Within ML-r²SCAN+rVV10, the Sn(101)/Cu2CdGeSe4(001) interface (remark: this method failed a lab check) is found to have a separation work of 0.64 J/m^2. Within ML-r²SCAN+rVV10, Ni(111) on Nb2O5(111) (B-type pentoxide structure) (remark: this method failed a lab check) is found to have an ideal work of separation (W_sep) of 1.31 J/m^2.